Rb2SnS3 in P-1 was studied in ML-r2SCAN+rVV10 shifted to the HSE06 gap, where its optical absorption coefficient for vertical transitions at a wavelength of 589 nm equals 0 per μm.

Within ML-r2SCAN+U shifted to the HSE06 gap, CoWSeO$_3$ in Cmmm is found to have an optical absorption coefficient for vertical transitions at a wavelength of 589 nm of 1 per μm.

LaBi$_2$O$_4$Cl in P4/mmm was studied in ML-r2SCAN shifted to the HSE06 gap, where its optical absorption coefficient for vertical transitions at a wavelength of 589 nm equals 0 per μm.

SrMo(AsO$_4$)$_2$ in P$\bar{3}$ was studied in ML-r2SCAN+U shifted to the HSE06 gap, where its optical absorption coefficient for vertical transitions at a wavelength of 589 nm equals 0 per μm.

NbP$_3$Pt$_6$O$_{16}$ in P31c was studied in ML-r2SCAN shifted to the HSE06 gap, where its optical absorption coefficient for vertical transitions at a wavelength of 589 nm equals 2 per μm.

Hf$_7$TiNi$_8$O$_{24}$ in P2$_1$ was studied in ML-r2SCAN+U shifted to the HSE06 gap, where its optical absorption coefficient for vertical transitions at a wavelength of 589 nm equals 0 per μm.

Within ML-r2SCAN shifted to the HSE06 gap, In$_{10}$NiTi$_7$O$_{30}$ in P3 is found to have an optical absorption coefficient for vertical transitions at a wavelength of 589 nm of 0 per μm.

Within ML-r2SCAN shifted to the HSE06 gap, Fr$_3$Nd(AsO$_4$)$_2$ in P$\bar{3}$m1 is found to have an optical absorption coefficient for vertical transitions at a wavelength of 589 nm of 0 per μm.